Machine-learning estimates, not calculations

surrogate HSE06 gives the 1NN complex of the Ti_Al substitutional defect with an interstitial H atom in wurtzite AlN (remark: shallow levels aren't counted) a 0/-1 level relative to the VBM of 4.36 eV.
estimated HSE06 gives the W_Al-Na_i complex in rhombohedral perovskite LaAlO3 (remark: shallow levels aren't counted) a thermodynamic charge transition level (+2/+1) from the valence band of 4.35 eV.